According to ML-DFT (r2SCAN), ZrZn11Fe (space group C2/m, #12) has a reflectance (450 nm) of 57.9 %.
According to ML-DFT (r2SCAN), Sc3Sb2Te (space group Immm, #71) has an interband ε2 (0.75 eV) of 3.52.
According to ML-DFT (r2SCAN), CaRhPdIn2 (space group P4/nmm, #129) has an absorption of a small sphere in water (400 to 700 nm) of 27.6 μm²/μm³.
According to ML-DFT (r2SCAN), Hf2InSi (space group R-3m) has an interband ε2 (5 eV) of 9.6.
According to ML-r²SCAN+rVV10, C2/m BiSe2(100) on I4/mmm Ba4As2O(001) has an interface dipole of 1.77 eV.
According to ML-r²SCAN+rVV10, Ba(110)/Ta2C(01−12) (remark: this method failed a lab check) has a contact angle of 0 degrees.
At the ML-r²SCAN+rVV10 shifted to the HSE06 gap level, K2MnSiSn2Te4S2 (space group I-42m, #121) shows a refractive index at 589 nm of 3.63.
According to ML-r²SCAN shifted to the HSE06 gap, La2Sc3Al7S2O16 (space group C2/m, #12) has a Abbe number of 30.1.
At the ML-DFT (r2SCAN) level, GaVSe3 (space group Pnma, #62) (T/K = 300) shows a lattice thermal conductivity in 100 nm grains of 3.22 W/(m K).
According to ML-DFT (r2SCAN), La2MnPdAu (space group P4/nmm, #129) has a highest plasma frequency of 2.89 eV.
According to ML-r²SCAN+rVV10 with HSE06 band edges, F-43m ZnTe(100) on P-1 Te3SeO8(001) has a conduction offset (film less substrate) of 0.85 eV.
At the ML-DFT (r2SCAN) level, Ta9V12Re3B16 (space group P-6m2, #187) shows an interband ε2 (3 eV) of 18.9.